Predictions of a model fitted to DFT for real and hypothetical materials (not first-principles results)

crystal	symmetry	system	method	specific surface energy [J/m2]
Li2YMn2Hf2N6H	Cm	(20-1) facet	ML-r2SCAN	1.0